compound	functional	unrelaxed work of separation [J/m²]
1L-Bi2Se3 on a cobalt(10-10) electrode	ML-r2SCAN+rVV10	3.24
monolayer ZrS3 on Au(100)	ML-r2SCAN+rVV10	0.63
1L-GeS on an iridium(100) electrode	ML-r2SCAN+rVV10	3.47
1L-HfSe2 on a niobium diselenide electrode	ML-r2SCAN+rVV10	0.26
1L-BiOCl on a cobalt disilicide (110) electrode	ML-r2SCAN+rVV10	0.27
1L-PtSe2 on a silver(111) electrode	ML-r2SCAN+rVV10	0.90
monolayer PtSe2 on Os(0001)	ML-r2SCAN+rVV10	1.75
1L-PtS2 on a CuZn(110) electrode	ML-r2SCAN+rVV10	0.99
1L-h-BN on a titanium carbide (100) electrode	ML-r2SCAN+rVV10	0.40
1L-phosphorene on a platinum ditelluride electrode	ML-r2SCAN+rVV10	0.33
1L-SnS2 on a tungsten(100) electrode	ML-r2SCAN+rVV10	7.99
1L-PdS2 on a zinc(10-10) electrode	ML-r2SCAN+rVV10	0.44